Note: every value here is a machine-learned estimate of the named method's result; none was calculated or measured. Some random noise has been added.

The estimated HSE06 result for the neutral-pair binding energy of an interstitial C atom paired with Ru at an interstitial site at nearest-neighbour distance in BAs (F-43m) is 2.4 eV.
When Hf(0001) deposited over 8.4 atoms of Mn per square nanometre on Hf-ended HfB2(0001) (aluminium diboride structure) (remark: this method has passed no lab check, and failed one on pairs that react) is treated with estimated r2SCAN+rVV10, the relaxed separation work (lower of the values for leaving the impurity on the film or on the substrate) is about 4.3 J/m2.
The estimated r2SCAN+rVV10 prediction for the work of separation (relaxed, with the impurity staying on whichever surface gives the lower energy) of Os(0001)/PtCoO2(01-12) (delafossite structure) with 5.8e14 atoms/cm² of F between film and substrate (remark: this method has passed no lab check, and failed one on pairs that react) is 1.6 J/m2.
The estimated r2SCAN segregation energy (minimum dopant energy over interface sites minus its energy within the semiconductor) for substitutional S in the interfacial region of ScSi/Ge(001) (remark: an idealized interface) is -2.9 eV.
In estimated r2SCAN+rVV10, the separation energy per unit area (after relaxation, impurity kept on the side that minimizes the energy) associated with the Ni(111)/Y2O3(110) (bixbyite structure) interface with an amount of S equivalent to 0.85 ML (remark: this method failed a lab check: a work of adhesion's change between two substrates) is 0.47 J/m2.
The estimated r2SCAN data give the film-substrate work of separation (including relaxation, with the impurity remaining on the surface where it is more stable) for the Pt3Sn(111)-on-wolframite-type InTaO4(010) interface carrying B impurities at 2.7e14 cm⁻² (remark: not checked against measurements) as about 1.1 J/m2.
The estimated r2SCAN data give the interfacial segregation energy (energy at the preferred interface site, taking the semiconductor interior as zero) for Zn on the Si sublattice at the plane of contact between LaGa2 and Si(110) (remark: an idealized interface) as -2.1 eV.
At the estimated r2SCAN level, the work of separation after relaxation for the interface between In(101) and Al-ended aluminium diboride-type AlB2(0001) containing 4.3 atoms/nm² of N (remark: not checked against measurements) is 0.9 J/m².
The pairwise binding energy that estimated HSE06 assigns to a pair of adjacent defects in Ge comprising In occupying one Ge site and an extra Mn atom between lattice sites (remark: all defects neutral) is 1.0 eV.
For an overlayer of Ru(0001) on tugarinovite-type MoO2(010) with O at a dose of 2.5e14 cm^-2 at the buried interface (remark: not checked against measurements), the work of separation after relaxation expected from estimated r2SCAN is about 1.1 J/m2.
The estimated r2SCAN+rVV10 work of adhesion (energy per area to part the interface into relaxed surfaces, leaving the impurity where the energy is lower) for Cr(110) on TiB(101) (FeB structure) with 4.3 O atoms per square nanometre where the two meet (remark: this method has passed no lab check, and failed one on pairs that react) is 2.6 J/m².
Note on a single Bi atom replacing N next to the Ag interstitial in wurtzite GaN: binding energy (drop in energy from two distant neutral defects to one neutral pair) with estimated HSE06 is 0.9 eV.
Entry for the nearest-neighbour configuration of Sr substituting for Si and Nb on a host lattice site in silicon: estimated HSE06 neutral-pair binding energy (positive when the pair is more stable than its separate neutral parts) = 3.34 eV.
